According to ML-r2SCAN+U, ZnNiZr(AsO4)3 (Amm2, #38) has a B_0 of 114 GPa. According to ML-r²SCAN, Ag2Mo3S4 (P-1) has a B_0 of 74 GPa. According to ML-r²SCAN, Gd3Sc3InCu6BiO15 (R3m, #160) has a B_0 of 132 GPa. At the ML-r²SCAN level, Zr4GaGe (P4/mcc) shows a B_0 of 120 GPa. At the ML-r²SCAN level, Na3La2Co6F24 (P-31m, #162) shows a B_0 of 72 GPa. At the ML-r2SCAN+rVV10 level, P2V3O8 (P63mc, #186) shows a B_0 of 143 GPa. According to ML-r²SCAN, Sc5Pt4Si6 (Immm, #71) has a B_0 of 146 GPa. At the ML-r²SCAN level, LaHo5Ir4Au2 (P-31c, #163) shows a B_0 of 108 GPa. According to ML-r²SCAN, Hg2MgTe3 (Cc, #9) has a B_0 of 39.4 GPa. At the ML-r2SCAN+U level, Cu3NiO6 (Ibca, #73) shows a B_0 of 177 GPa. At the ML-r²SCAN level, Pd2CoIn (Fmmm, #69) shows a B_0 of 152 GPa. According to ML-r2SCAN+rVV10, CaY2HfS3O3 (C2/m) has a B_0 of 93 GPa. According to ML-r²SCAN, La2Mg8Zr2Sc11Ag (P4/mmm, #123) has a B_0 of 51.9 GPa. According to ML-r²SCAN, Cd2ScPaO6 (R3, #146) has a B_0 of 154 GPa. At the ML-r²SCAN level, BaCa2Ru4Si4 (I4mm, #107) shows a B_0 of 57 GPa. At the ML-PBEsol level, EuTi28Mn21Al11 (Fm-3m, #225) shows a B_0 of 156 GPa. At the ML-r2SCAN+rVV10 level, Cs6AlI4Br5 (P21/m) shows a B_0 of 11.4 GPa. At the ML-r2SCAN+rVV10 level, MnFe2B3 (Cmcm, #63) shows a B_0 of 245 GPa. According to ML-r2SCAN+rVV10, Sc2PdAs2 (C2/m, #12) has a B_0 of 107 GPa. At the ML-r2SCAN+rVV10 level, Sn3PbSeS3 (R-3m, #166) shows a B_0 of 51.6 GPa. At the ML-r²SCAN level, Sc5Pd4Zn6 (Immm, #71) shows a B_0 of 102 GPa. At the ML-r2SCAN+rVV10 level, Ca2Bi2O5 (P-1) shows a B_0 of 52 GPa. At the ML-r²SCAN level, Sr2AuSn3 (P63/mmc, #194) shows a B_0 of 47.8 GPa. At the ML-r²SCAN level, VRhRuSi (Pmmm, #47) shows a B_0 of 260 GPa.